Surrogate-model predictions

Within ML-HSE06, interstitial Si, q = +2 in rutile SnO2 is found to have a long-range migration barrier of 1.07 eV. Within ML-HSE06, Mo(i), q = +1 in monoclinic ZrO2 is found to have a migration barrier of 2.69 eV. Interstitial Ag atoms in the +2 charge state in In2O3 (Ia-3) (bixbyite) was studied in estimated r2SCAN, where its migration enthalpy equals 0.65 eV. Nb_Si bound to a nearest-neighbour Si vacancy carrying total charge 0 in SiC (4H) was studied in ML-r2SCAN, where its rate-limiting migration barrier equals 4.83 eV. Within estimated HSE06, interstitially diffusing Fe carrying total charge +2 in Si (diamond-cubic) is found to have a migration barrier of 0.79 eV. Within ML-HSE06, mobile interstitial Te, q = +2 in MgO (rock-salt) is found to have an activation energy for migration of 1.51 eV. Within surrogate r2SCAN, I_O–V_O pair in the +3 charge state in zircon, ZrSiO4 is found to have a kinetic barrier to long-range diffusion of 3.07 eV. Within estimated r2SCAN, diffusing C interstitials [+2] in β-Si3N4 is found to have a diffusion barrier of 1 eV. S migration by the interstitial mechanism in Y2O3 (Ia-3) (bixbyite, charge +2) was studied in ML-predicted r2SCAN, where its long-range migration barrier equals 1.58 eV. Within ML-r2SCAN, vacancy-assisted P on Zn sites (with V_Zn) with charge -1 in wurtzite ZnO is found to have a hopping barrier for long-range diffusion of 2.8 eV. Within ML-r2SCAN, migration of interstitial Br in BeO (P63mc) (wurtzite, charge +1) is found to have a kinetic barrier to long-range diffusion of 1.57 eV. Within ML-estimated r2SCAN, P migration by the interstitial mechanism in InGaZnO4 (P2/m) (ordered crystalline, charge +3) is found to have an energy barrier for diffusion (excluding formation) of 1.69 eV. La(Cd) diffusing via V(Cd), q = -1 in CdTe (F-43m) (zinc-blende) was studied in ML-r2SCAN, where its diffusion barrier equals 1.43 eV. Ru migration by the interstitial mechanism in Al2O3 (C2/m) (θ-phase, charge +3) was studied in surrogate r2SCAN, where its migration barrier equals 1.3 eV. Within ML-predicted r2SCAN, interstitial Mo diffusion in Sc2O3 (Ia-3) (bixbyite, charge +2) is found to have a kinetic barrier to long-range diffusion of 2.13 eV. Within surrogate r2SCAN, As_int [-1] in ZnS (zinc-blende) is found to have a migration enthalpy of 0.81 eV. Within estimated r2SCAN, interstitially diffusing Co with charge +2 in HfO2 (polar orthorhombic) is found to have an energy barrier for diffusion (excluding formation) of 2.76 eV. Within ML-r2SCAN, Nb migration by the vacancy mechanism in Ga2O3 (C2/m) (β-phase, on Ga's site, paired with a vacancy of Ga, charge -3) is found to have a kinetic barrier to long-range diffusion of 2.44 eV. Within ML-predicted r2SCAN, interstitial Ta diffusion in Ge (Fd-3m) (diamond-cubic, charge +2) is found to have a migration barrier of 1.72 eV. Within ML-predicted r2SCAN, Co atom at an interstitial site in charge state 0 in GeO2 (rutile) is found to have a diffusion barrier of 0.34 eV. As_i(+1) in wurtzite AlN was studied in ML-r2SCAN, where its hopping barrier for long-range diffusion equals 1.13 eV. Interstitial titanium diffusion in GaN (P63mc) (wurtzite, charge +4) was studied in ML-predicted HSE06, where its diffusion barrier equals 1.89 eV. Interstitially diffusing Br in the -1 charge state in zinc-blende BAs was studied in estimated r2SCAN, where its activation energy for migration equals 1.51 eV. Within ML-estimated r2SCAN, Si hopping via vacancies in ZnTe (F-43m) (zinc-blende, on Zn's site, paired with a vacancy of Zn, charge -2) is found to have a migration barrier of 1.62 eV. Within estimated r2SCAN, interstitial Nb diffusion in SiGe (F-43m) (ordered zinc-blende, charge +2) is found to have an activation energy for migration of 2.06 eV. The +1 state of Sb on C moving with a neighbouring V_C in C (Fd-3m) (diamond-cubic) was studied in estimated HSE06, where its migration barrier equals 10.68 eV. Interstitially diffusing Au [+3] in rhombohedral LaAlO3 was studied in estimated r2SCAN, where its migration barrier equals 2.08 eV. Within ML-predicted HSE06, Cr atom at an interstitial site in the +1 charge state in BN (P63/mmc) (hexagonal) is found to have a migration barrier of 0.34 eV. Within ML-predicted r2SCAN, the Be interstitial in charge state +2 in Y3Al5O12 (garnet) is found to have a kinetic barrier to long-range diffusion of 0.77 eV. Within ML-predicted r2SCAN, the 0 state of diffusing P interstitials in GaSb (zinc-blende) is found to have a migration barrier of 0.48 eV. Within surrogate r2SCAN, niobium migration by the vacancy mechanism in Mo (Im-3m) (bcc, on Mo's site, paired with a vacancy of Mo) is found to have a migration barrier of 1.49 eV. Within ML-r2SCAN, diffusing Pd interstitials in the +2 charge state in Si2N2O (Cmc21) (orthorhombic) is found to have an energy barrier for diffusion (excluding formation) of 0.56 eV.